Estimated by a model fitted to DFT

α-Al2O3, nearest-neighbor pair of a Be_Al substitution and a Be_Al substitution by ML-estimated HSE06 → binding energy (positive if they attract) (Fermi level at mid-gap) -0.5 eV
cuprite Cu2O, Mn_Cu-Na_Cu complex by ML-predicted HSE06 → stabilization energy of the pair in Mn_Cu(+2) + Na_Cu(0) → Mn_Cu–Na_Cu(+2) 0.32 eV
HfSiO4 in I41/amd, nearest-neighbor pair of a Cl interstitial and Zn in place of one Hf atom by ML-estimated HSE06 → pair binding energy at total charge -2 0.9 eV
zinc-blende GaP in F-43m, nearest-neighbor pair of an Y_Ga substitution and nickel in place of one gallium atom by ML-estimated HSE06 → binding energy of the neutral pair 0.09 eV
zinc-blende GaAs, complex of Te replacing an As atom and a Cu interstitial by ML-predicted HSE06 → reaction energy gain for Te_As(+1) + Cu_i(+1) → Te_As–Cu_i(+2) -0.26 eV
germanium, interstitial Cu atom as a nearest neighbour of the Bi-on-Ge substitution by estimated HSE06 → binding energy at E_F = mid-gap -0.32 eV
4H-SiC, hydrogen at a silicon site next to tin at a carbon site by ML-predicted HSE06 → binding energy of the +1 complex 4.45 eV
zinc-blende GaSb in F-43m, extra Fe atom between lattice sites paired with C occupying one Sb site at nearest-neighbour distance by ML-HSE06 → binding energy (Fermi level at mid-gap) 0.3 eV
alpha-quartz SiO2 in P3221, B_Si-Hf_Si complex by surrogate HSE06 → binding energy (attraction positive) for B_Si(-1) + Hf_Si(0) → B_Si–Hf_Si(-1) 0.31 eV
zinc-blende ZnSe, complex of interstitial copper and an extra, interstitial hydrogen atom by ML-predicted HSE06 → E_B (neutral) 2.24 eV
beta-Ga2O3 in C2/m, Zr on Ga's site next to interstitial vanadium (V, which isn't a vacancy) by ML-estimated HSE06 hybrid DFT → binding energy of the complex for Fermi level at the conduction band minimum (positive = bound) 0.16 eV
cubic AlAs, complex of a Lu_Al substitution and a Ni_i interstitial by surrogate HSE06 → neutral binding energy 0.19 eV
zircon, ZrSiO4, B on the Si sublattice in the first coordination shell of the Al_Si substitutional defect by estimated HSE06 → binding energy at E_F = mid-gap -0.22 eV
wurtzite AlN, interstitial C atom with In on the Al sublattice as its nearest neighbour by ML-estimated HSE06 → neutral-state association energy 0.11 eV
C in Fd-3m, Ga on C's site next to interstitial C by estimated HSE06 → binding energy (positive if they attract) (between neutral defects) 3.04 eV
cassiterite (SnO2), Nb-on-Sn substitution and C at a site normally held by O on neighbouring sites by ML-predicted HSE06 → binding energy (positive if they attract) (C_O(+6) + Nb_Sn(+1) → C_O–Nb_Sn(+7)) -1.36 eV
InGaZnO4 in P2/m, Nb on Zn's site next to a vacancy of Zn, an ordered alloy by ML-HSE06 → energy lowering upon pairing, Nb_Zn(+2) + v_Zn(-2) → Nb_Zn–v_Zn(0) 1.97 eV
molybdenite (molybdenum disulphide) in P6_3/mmc, No. 194, complex of interstitial vanadium and an Y substitutional on Mo by ML-estimated HSE06 → binding energy of the complex (Y(Mo)^2- + vanadium(i)^2+ → (Y(Mo)–vanadium(i))^0, energy released on pairing) 1.91 eV
wurtzite BeO, first-neighbour pair formed by Li at a site normally held by Be and the P-on-O substitution by surrogate HSE06 → binding energy (positive if they attract) (Li_Be(-1) + P_O(+3) → Li_Be–P_O(+2)) 3.31 eV
rutile GeO2 in P42/mnm, vacancy of Ge next to interstitial K by ML-estimated HSE06 → binding energy of the -3 complex 3.42 eV
silicon, H interstitial next to a Na interstitial by surrogate HSE06 → pair binding energy for a Fermi level at the valence band's top -0.32 eV
sinoite (Si2N2O), Ca in place of one Si atom paired with a Li atom at an interstitial site by ML-predicted HSE06 → stabilization energy of the pair in Ca_Si(-2) + Li_i(-1) → Ca_Si–Li_i(-3) -0.3 eV
HfO2 in Pca21, beryllium in place of one hafnium atom next to substitutional lutetium on the hafnium sublattice by ML-HSE06 → binding energy (positive if they attract) (Be_Hf(0) + Lu_Hf(-1) → Be_Hf–Lu_Hf(-1)) 0.87 eV
sphalerite-type CdTe, Ca_Cd-P_Te pair by ML-HSE06 → binding energy for all-neutral constituents 0.24 eV